# Approximate values from a learned model for materials that may not exist (not first-principles results)

We ran ML-r²SCAN+rVV10 on Pd5B2(100) (C2/c) deposited on Cu2ZnGeTe4(001) (I-4) (remark: this method failed a lab check) and found that its work of separation is 1.90 J m-2.

When tetragonal Sc4CoCu6Sn2Au6 [I41md, no. 109] is calculated with ML-DFT (r2SCAN), the K0 is 124 GPa.

When amorphous GeAlOx (Ge:Al = 53:47) is calculated with ML-r²SCAN with HSE06's shift (remark: a learned potential made the glass; this method failed a lab check), the estimated optical band gap (Tauc) is 4.48 eV.

We ran ML-DFT (r2SCAN) on Ca5Ga2Au [I4/mcm] and found that its plasma frequency is 2.39 eV.